Formula, Symmetry, System, Method, Remark, Result
Ga3SnSr2, P4/ncc, -, ML-r²SCAN, -, G 28.9 GPa
In0.5Al0.5As0.4375Sb0.5625/AlAs0.0625Sb0.9375 on GaSb(001), -, -, ML-HSE06 + spin-orbit coupling, this method failed a lab check, conduction band offset ΔEc (positive if lower in In0.5Al0.5As0.4375Sb0.5625) 0.47 eV
Ag4Ni13Pd2W, P4/m, "neutral point defect V_Ag, Ag-rich", ML-r²SCAN, -, E_f 0.98 eV
InP (110)/La2Sn5 interface, -, -, ML-r²SCAN, -, specific interface energy γi 0.07 J m-2
Pt3Zn7(111) slab, Im-3m, -, ML-RPBE, -, RPBE-calculated hydrogen adsorption energy ΔE_H* -0.15 eV
Nb2Co9Cu2Ag8, I4/mmm, -, ML-r²SCAN, -, compression modulus 135 GPa
Li2SeY(10-14) slab, R-3m, -, ML-RPBE, -, RPBE-calculated hydrogen adsorption energy ΔE_H* -0.57 eV
MgSiN2 (100) with a NdPt2 (110) overlayer, -, -, ML-r2SCAN+rVV10 with HSE06 band edges, this method failed a lab check; 4f levels left out, ΦBn 3.18 eV
Ba2Fe2SiO7, Cmm2, -, ML-r2SCAN+U+rVV10, without LO-TO splitting, top zone-centre optical mode 962 1/cm
GeMo24W7, Fm-3m, -, ML-r²SCAN, -, estimated band-gap energy 0.00 eV
La8GeTe4S3, Fddd, -, ML-HSE, -, estimated band-gap energy 0.00 eV
AsHKNO2, R-3, -, ML-r²SCAN, -, formation enthalpy -1.12 eV per atom
PbPdSr(11-21) slab, P-62m, -, ML-RPBE, -, ΔE_OOH* (RPBE) 2.28 eV
BeCl5Rb3, I4/mcm, -, ML-r2SCAN+rVV10, -, estimated band-gap energy 5.90 eV
As2Pb5, P2/m, -, ML-GGA-PBEsol, -, electron-phonon resistivity at 300 K 70 μΩ·cm
MoS14V6(11-22) slab, P63/m, -, ML-r²SCAN, -, work function Φ 5.52 eV
DyEr7Zr24(1-10) slab, P1, -, ML-GGA-PBEsol, -, work function Φ 3.42 eV
neodymium orthovanadate(010) slab, Cm, from the bulk band edges, ML-r2SCAN+U, 4f levels left out, IP 7.61 eV
Al3Be12IrPt2, Cmmm, -, ML-r²SCAN, -, estimated band-gap energy 0.00 eV
K3MnPRb3S6, I-4, -, ML-r2SCAN+rVV10, -, hole effective mass 5.8 m0
amorphous Ge38As7Se55 (at.%), -, -, ML-HSE, a learned potential made the glass, estimated E_gap (excl. tail states) 1.98 eV
molybdenum dinitride(12-32) slab, P-3m1, -, ML-r2SCAN+D4, -, γ_surf 1.10 J m-2
amorphous Ge29Se43S28 (at.%), -, -, ML-r2SCAN+rVV10, a learned potential made the glass, E 13.6 GPa
FeNaSe2, C2/c, -, ML-r2SCAN and r2SCAN+rVV10, -, static dielectric constant κ 11.6